Output of a DFT surrogate for real and hypothetical materials

[ML-r²SCAN] Sc17TaW2TcO36 [P1]: bulk modulus = 183 GPa
[ML-r2SCAN+U] Zn3Cr3Sn2O16 [P1]: bulk modulus = 54 GPa
[ML-r²SCAN] Ti5ON4 [Immm]: bulk modulus = 283 GPa
[ML-r²SCAN] SiGe7Sb6Se2 [P-31m]: bulk modulus = 28 GPa
[ML-r²SCAN] SrCoPH [P4/nmm]: bulk modulus = 71 GPa
[ML-r2SCAN+rVV10] ZnSc4Se2S [P2/m]: bulk modulus = 86 GPa
[ML-r²SCAN] Rh4Zn2InBi [P3m1]: bulk modulus = 155 GPa
[ML-r²SCAN] YbTiP [P4/nmm]: bulk modulus = 83 GPa
[ML-r²SCAN] ZrTi2Nb [C2/m]: bulk modulus = 111 GPa
[ML-r²SCAN] InC [Pcc2]: bulk modulus = 72 GPa
[ML-r2SCAN+U] Rb2CrO4 [Pnma]: bulk modulus = 29 GPa
[ML-r²SCAN] La2Ti7In12O35 [R3]: bulk modulus = 177 GPa